These calculated values have been blurred a little, so none is exact

With approximate HSE06, we obtain for an extra, interstitial O atom beside F in place of one O atom in ferroelectric orthorhombic HfO2 (remark: the host may rearrange around F_O–O_i(-3)) an equilibrium binding energy at the conduction band's bottom of 0.97 eV.